Machine-learning estimates, not calculations

film of GaSb(110) on RbDyS₂(101̄4) by ML-predicted r²SCAN+rVV10 → work of separation W_sep 0.47 J/m2
film of In(101) on NdGa₂(101̄1) by ML-predicted r²SCAN+rVV10 → work of separation W_sep 1.59 J/m2
film of BaBr₂(001) on CaGa₂As₂(101̄4) by ML-predicted r²SCAN+rVV10 → work of separation W_sep 0.53 J/m2
Zr(0001) on a TaN(101̄0) (tungsten carbide type) substrate by ML-predicted r²SCAN+rVV10 (remark: this method has passed no lab check, and failed one on pairs that react) → work of separation W_sep 4.1 J/m2
Pmc21 AlGaN2(100) [wurtzite (11-20)] on Pbcn Rh2O3(100) by ML-predicted r²SCAN+rVV10 → work of separation W_sep 3.79 J/m2
film of Mo₃Ga(100) on TeO₃(011̄2) by ML-predicted r²SCAN+rVV10 (remark: this method failed a lab check: work of separation) → work of separation W_sep 6.06 J/m2
film of MgCu₂(100) on Ti₃B₄(001) by ML-predicted r²SCAN+rVV10 → work of separation W_sep 3.14 J/m2
film of TbMg(110) on CuInO₂(011̄2) by ML-predicted r²SCAN+rVV10 (remark: this method failed a lab check: work of separation) → work of separation W_sep 3.02 J/m2
film of Fe₃O₄(100) on PbS(110) by ML-predicted r²SCAN+rVV10 (remark: this method failed a lab check: work of separation) → work of separation W_sep 0.78 J/m2
film of TaAs(001) on NdPt₂(100) by ML-predicted r²SCAN+rVV10 → work of separation W_sep 3.7 J/m2
film of YbIn(100) on Pt(111) by ML-predicted r²SCAN+rVV10 → work of separation W_sep 3.77 J/m2
P63/mmc Be(10-11) on P21/c NdPO4(010) by ML-predicted r²SCAN+rVV10 (remark: this method failed a lab check: work of separation) → work of separation W_sep 0.73 J/m2
film of Pt₃Ge₂(100) on NbGa₃(101) by ML-predicted r²SCAN+rVV10 → work of separation W_sep 3.1 J/m2
P6/mmm SrPd5(10-10) on P63/mmc Sr(0001) by ML-predicted r²SCAN+rVV10 → work of separation W_sep 3.09 J/m2
film of Ar(110) on hexagonal GaN(112̄0) by ML-predicted r²SCAN+rVV10 → work of separation W_sep 0.16 J/m2
film of TiGe₂(111) on Sm₂O₂Se(011̄1) by ML-predicted r²SCAN+rVV10 (remark: this method failed a lab check: work of separation) → work of separation W_sep 0.64 J/m2